Formula	Space group	System	Method	Remark	Result
a-Al2O3 with a crystalline NbTiN2 overlayer	-	-	ML-DFT-r2SCAN	a learned potential made the glass; this method failed a lab check	effective work function 3.4 eV
Hf3O8Pt	P-1, #2	neutral Hf vacancy defect, in the hafnium-rich limit	ML-DFT-r2SCAN	-	defect formation energy 14.3 eV
amorphous Zn38Mg33Ga29 oxide	-	-	ML-r2SCAN+rVV10	a learned potential made the glass	density 4.6 g/cm³
Na4Ca2N	P-3m1	-	ML-DFT-r2SCAN	-	phonon-limited resistivity at 300 K 5 μΩ cm
amorphous (HfO2)0.624(Ta2O5)0.176(MgO)0.2	-	-	ML-r2SCAN+rVV10	a learned potential made the glass	Young's modulus 130 GPa
amorphous Si78Al15Sr7 oxide	-	-	ML-DFT-r2SCAN	a learned potential made the glass	formation energy -3.0 eV/atom
S3Tl3Y(001) surface	P2_1/m, #11	-	ML-r2SCAN+rVV10	-	ionization energy 4.6 eV
Co3Hf3Mn4P6	Cm, #8	-	ML-DFT-r2SCAN	-	predicted band gap 0.0 eV